Surrogate-model predictions

Formula & Symmetry & Case & Method & Result \\
\hline
monoclinic HfO2 & P21/c & Ta on Hf's site next to interstitial Cr & ML-estimated HSE & complex binding energy for neutral pair from neutral constituents (positive = bound) 0.56 eV \\
rutile SnO2 & P4_2/mnm, tetragonal & La_Sn-Va_Sn complex & ML-predicted HSE & complex binding energy for (La_Sn–Va_Sn)[-] formed from La_Sn[-] + Va_Sn[0] (positive = bound) 1.78 eV \\
4H-SiC & P6_3mc, hexagonal & N_C-Fe_i complex & estimated HSE & complex binding energy for (N_C–Fe_i)[+] formed from N_C[+] + Fe_i[0] (positive = bound) 0.2 eV \\
α-quartz GeO2 & P3121 & Ga on O's site next to Sn on Ge's site & ML-HSE & complex binding energy for (Ga_O–Sn_Ge)[3+] formed from Ga_O[3+] + Sn_Ge[0] (positive = bound) 0.89 eV \\
zinc-blende ZnSe & - & F_Se-F_Se complex & surrogate HSE & complex binding energy for Fermi energy at mid-gap (positive = bound) 0.08 eV \\
α-Al2O3 & R-3c & Mg on Al's site next to interstitial Cr & ML-predicted HSE & complex binding energy for (Mg_Al–Cr_i)[2+] formed from Mg_Al[-] + Cr_i[3+] (positive = bound) 1.67 eV \\
cubic InP & F-43m, cubic & Cd_In-Si_P complex & ML-estimated HSE & complex binding energy for (Cd_In–Si_P)[0] formed from Cd_In[-] + Si_P[-] + 2 h⁺ (positive = bound) 0.24 eV \\
diamond cubic Si & Fd-3m, cubic & C_Si-Co_i complex & ML-predicted HSE & complex binding energy for Fermi energy at mid-gap (positive = bound) -0.11 eV \\